Estimates, from a fitted model

# ML-estimated elastic stiffness constant C44 [gigapascals]; ML-estimated formation enthalpy [eV atom⁻¹]; ML-estimated thermal conductivity k [W/(cm K)]; ML-estimated highest phonon frequency [cm⁻¹]
BaNaF3 28.7 -3.7 0.0269 339
GaCd3Mg2Y3 51 -0.43 0.116 221
Ga3Mo5 94 -0.14 0.145 312
Ti2OsO6 110 -2.5 0.055 759
TaSi0.465C0.465 168 -0.62 0.264 666
Cs0.04K1.96PdBr6 8.8 -1.1 0.0075 260
Zr0.9Al0.1 47.9 -0.17 0.096 241
CdBrF 13.1 -1.7 0.0163 308
F4NaRh 27.9 -2.2 0.0290 574
Zn3Al2Si3O12 (space group Ia-3d) 93 -2.9 0.0388 1015
TaCsO3 34.7 -2.9 0.0324 640
Nb0.74Mo0.26 32.9 -0.07 0.65 248
ZnHgCl3 7.5 -1.1 0.0054 335
Eu4Cr 13.7 0.00 0.0141 134
Ce0.31Er0.69 (space group R-3m) 21.7 -0.07 0.078 145
BaAs 20.1 -1.2 0.0142 205